Surrogate-model predictions

With estimated r2SCAN+rVV10, we obtain for a CuGaTe₂ (110)/IrAs₃ (110) stack a work per unit area to separate the interface into two free surfaces of 1.37 J/m2.

Calculations on a Rb₂CaH₄ (001)/hexagonal BN (0001) stack with estimated r2SCAN+rVV10 yield a work per unit area to separate the interface into two free surfaces of 0.25 J/m2.

Calculations on an Al (110)/CaMoO₄ (101) stack with estimated r2SCAN+rVV10 (remark: this method failed a lab check: work of separation) yield a work per unit area to separate the interface into two free surfaces of 0.92 J/m2.

Calculations on Cmcm ScSi(010) on P63mc CdS(11-20) with estimated r2SCAN+rVV10 (remark: this method failed a lab check: work of separation) yield a work per unit area to separate the interface into two free surfaces of 1.14 J/m2.